Machine-learning estimates, not calculations

compound; space group; case; functional; migration barrier [eV]
LiTaO3; R3c; vacancy-assisted diffusion of substitutional sulfur on oxygen sites, rhombohedral, charge state 0; ML-predicted r2SCAN; 3.38
GaN; P6_3mc; migration of the copper interstitial, wurtzite, charge state +2; ML-r2SCAN; 0.78
GaAs; F-43m; vacancy-assisted diffusion of substitutional sulfur on arsenic sites, zinc-blende, charge state 0; surrogate r2SCAN; 2.56
ZnO; P6_3mc; migration of the phosphorus interstitial, wurtzite, charge state +1; ML-r2SCAN; 1.17
GaSb; F-43m; vacancy-assisted diffusion of substitutional niobium on gallium sites, zinc-blende, charge state +1; ML-estimated HSE06; 1.86
SiC; F-43m; migration of the titanium interstitial, 3C, charge state 0; ML-estimated r2SCAN; 2.07
Sc2O3; Ia-3; Ge migration by the interstitial mechanism, bixbyite, charge +4; ML-estimated r2SCAN; 1.94
WS2; P63/mmc; Br migration by the interstitial mechanism, bulk 2H, charge -1; ML-predicted r2SCAN; 1
BN; F-43m; vacancy-assisted diffusion of substitutional calcium on boron sites, zinc-blende, charge state -4; ML-r2SCAN; 3.53
C; Fd-3m; migration of the arsenic interstitial, diamond-cubic, charge state +3; ML-estimated r2SCAN; 4.01
TiSi2; Fddd; migration of the fluorine interstitial, C54; ML-r2SCAN; 0.84
Ge; Fd-3m; vacancy-assisted diffusion of substitutional fluorine on germanium sites, diamond-cubic, charge state -1; surrogate HSE06; 1.71
HfZrO4; Pc; migration of the tantalum interstitial, ordered ferroelectric, charge state +2; ML-predicted r2SCAN; 2.19
YOF; R-3m; migration of the boron interstitial, rhombohedral, charge state +1; surrogate r2SCAN; 0.99
GeO2; P4_2/mnm; migration of the cobalt interstitial, rutile, charge state 0; surrogate HSE06; 0.22
TiN; Fm-3m; vacancy-assisted diffusion of substitutional lanthanum on titanium sites, rock-salt; estimated r2SCAN; 4.17
TiO2; P4_2/mnm; migration of the tantalum interstitial, rutile, charge state +5; ML-predicted r2SCAN; 1.41
In2O3; Ia-3; migration of the aluminum interstitial, bixbyite, charge state +1; estimated r2SCAN; 1.81
SnO; P4/nmm; migration of the hydrogen interstitial, tetragonal, charge state -1; ML-predicted r2SCAN; 0.48
InGaAs2; P-4m2; Hf migration by the interstitial mechanism, ordered zinc-blende, charge +2; ML-predicted HSE06; 1.23